# Approximate values from a learned model for real and hypothetical materials (not calculations)

With ML-r²SCAN+D4, we obtain for Cs10Si4Ge6Te5S5 in P4/m a bulk modulus B_0 of 14 GPa.
Calculations on MnGe2 in I41/amd with ML-r²SCAN yield a bulk modulus B_0 of 76 GPa.
Calculations on URbSbO6 in P41 with ML-r²SCAN yield a bulk modulus B_0 of 90 GPa.
Calculations on InCeTe4 in Cmc21 with ML-r²SCAN+rVV10 yield a bulk modulus B_0 of 28 GPa.
Calculations on Au6Ga4Zn3V2La3 in C2/m with ML-r²SCAN yield a bulk modulus B_0 of 95 GPa.
With ML-r²SCAN, we obtain for ZnIClO6 in Pa-3 a bulk modulus B_0 of 58 GPa.
With ML-r²SCAN, we obtain for TiPd4Ge in C2/m a bulk modulus B_0 of 172 GPa.
Calculations on Al4Ge3O12 in I212121 with ML-r²SCAN+U yield a bulk modulus B_0 of 211 GPa.